Machine-learned estimates follow: all values approximate what the named method would give, and none is a calculation or measurement. Some random noise has been added.

The surrogate r2SCAN value of the relaxed adhesion energy (work per area to split the interface, minimized over which surface keeps the impurity) for Ta2C(01-11) (anti-CdI2 structure) covered first with 8.2e14 atoms/cm² of Cl and then with Sb(0001) (remark: not checked against measurements) is 0.17 J/m2.
Surrogate HSE06 total vacancy-dopant binding energy for the vacancy-dopant cluster NZn3V in germanium (remark: all defects neutral): about 4.4 eV.
Next is Ag at an interstitial site at an interface site in the ZrGe2/Si(001) stack (remark: an idealized interface), where surrogate r2SCAN puts the minimum segregation energy (interface minus semiconductor interior, at the most favourable site) at about -2.0 eV.
With exchange and correlation described by surrogate r2SCAN+rVV10, the film-substrate work of separation (including relaxation, with the impurity remaining on the surface where it is more stable) for Re(0001) on MoC(10-10) (tungsten carbide structure) with N at a dose of 1.2e15 cm^-2 between them (remark: this method has passed no lab check, and failed one on pairs that react) is 2.4 J/m².
The short answer is that the surrogate r2SCAN segregation energy (dopant energy at the best interface site minus that inside the semiconductor) for an extra Al atom between lattice sites sitting between the TiSb (relaxed from COD 1531830) film and the Si(001) surface (remark: an idealized interface) is -2.6 eV.
Result for Li at an interstitial site where Li (bcc) meets Ge(111) (remark: an idealized interface), surrogate r2SCAN level, dopant segregation energy: 0.06 eV.
Note that the surrogate HSE06 neutral-state binding energy for an extra Na atom between lattice sites and a vacancy left by a missing Si atom side by side in SiGe (F-43m) is 2.2 eV.
[surrogate HSE06] The defect binding energy (pair and separate parts all uncharged, positive means bound) for the Na interstitial and an extra O atom between lattice sites on neighbouring sites in ZnSe (F-43m) is about 1.9 eV.
Result for a single W vacancy with Ca substituting for W as its nearest neighbour in monolayer WS2, surrogate HSE06 level, association energy (energy released on pairing, with all species neutral): 0.65 eV.
For an interface holding 1.4e15 H atoms per square centimetre between Au(001) and rock salt-type NaF(001) (remark: this method failed a lab check: a work of adhesion's change between two substrates), the surrogate r2SCAN+rVV10 work of separation is 0.3 J/m2.
We consider a defect pair in SiGe with one vanadium atom in place of a host Si atom next to the Sn-on-Si substitution, for which the surrogate HSE06 neutral complex binding energy is about 0.4 eV.
Estimated binding energy (cost of moving the two defects far apart, all species neutral) for one Y atom in place of a host Ge atom next to an interstitial Fe atom in Ge (Fd-3m) (surrogate HSE06): about 1.8 eV.
The surrogate r2SCAN result for the segregation energy per atom (most stable interface position minus a position inside the semiconductor) of one As atom in place of a host Si atom located at the Si(110)/In (body-centred tetragonal) boundary (remark: an idealized interface) is -1.24 eV.
